# Approximate values from a learned model for possibly hypothetical materials (not first-principles results)

Calculations on Cr3 Cu1 F22 H4 K4 in R-3m with ML-r²SCAN+U and HSE06 yield an intensity of the strongest IR band of 5507 km/mol.
With ML-DFT-r2SCAN, we obtain for Cd1 Cs2 S8 U3 in R3m an intensity of the strongest IR band of 1477 km/mol.
With ML-DFT-r2SCAN, we obtain for Ge3 Mg4 P8 Sn1 in I-42d an intensity of the strongest IR band of 1496 km/mol.
Calculations on Mg2 S3 Sr1 in Immm with ML-r²SCAN+rVV10 and r²SCAN yield an intensity of the strongest IR band of 644 km/mol.
With ML-DFT-r2SCAN, we obtain for Ag1 Po2 Y1 in P-421m an intensity of the strongest IR band of 364 km/mol.
With ML-r²SCAN+U and HSE06, we obtain for AgGaPdO4 in Imma an intensity of the strongest IR band of 883 km/mol.
With ML-r²SCAN+rVV10 and r²SCAN, we obtain for Cs1 I2 Li1 in C2/c an intensity of the strongest IR band of 119 km/mol.
With ML-DFT-r2SCAN, we obtain for Ge1 O4 Sr2 in Fddd an intensity of the strongest IR band of 717 km/mol.
Calculations on Bi1 Ga1 O5 Zn2 in Pmm2 with ML-DFT-r2SCAN yield an intensity of the strongest IR band of 1073 km/mol.
With ML-DFT-r2SCAN, we obtain for B3 Cs1 H12 Mg1 in R3 an intensity of the strongest IR band of 1191 km/mol.
Calculations on LiAl2Ga2Cu2AgS8 in P212121 with ML-DFT-r2SCAN yield an intensity of the strongest IR band of 782 km/mol.
Calculations on Ca7 Cd1 Gd4 Nb4 O24 in P-1 with ML-r²SCAN and HSE06 yield an intensity of the strongest IR band of 3752 km/mol.
Calculations on NaLaO2 in R-3c with ML-DFT-r2SCAN yield an intensity of the strongest IR band of 1591 km/mol.
Calculations on B1 Bi1 Ra2 Te5 in Cmc21 with ML-r²SCAN+rVV10 and r²SCAN yield an intensity of the strongest IR band of 570 km/mol.
Calculations on SnPH13C11O10 in P-4b2 with ML-PBEsol+U yield an intensity of the strongest IR band of 3592 km/mol.
Calculations on Cu1 O4 W1 in Cmmm with ML-PBEsol+U yield an intensity of the strongest IR band of 2498 km/mol.
Calculations on N2 Sc1 Tm1 in R-3m with ML-DFT-r2SCAN yield an intensity of the strongest IR band of 5605 km/mol.
Calculations on H1 Li3 O4 Te1 in P21/m with ML-r²SCAN+rVV10 and r²SCAN yield an intensity of the strongest IR band of 631 km/mol.
Calculations on Be2 Hg4 O30 P6 U3 in P-1 with ML-r²SCAN and HSE06 yield an intensity of the strongest IR band of 5302 km/mol.
With ML-r²SCAN and PBEsol+U, we obtain for CoGa2Se4 in I-4 an intensity of the strongest IR band of 374 km/mol.
With ML-r²SCAN and HSE06, we obtain for Hf1 O32 Sn15 in Fmmm an intensity of the strongest IR band of 5506 km/mol.
With ML-PBEsol+U, we obtain for F4 K4 O1 Zn1 in P213 an intensity of the strongest IR band of 540 km/mol.
With ML-DFT-r2SCAN, we obtain for Cu3NbO4 in P63 an intensity of the strongest IR band of 1870 km/mol.
With ML-DFT-r2SCAN, we obtain for Mg5 S1 Se4 in P3m1 an intensity of the strongest IR band of 1036 km/mol.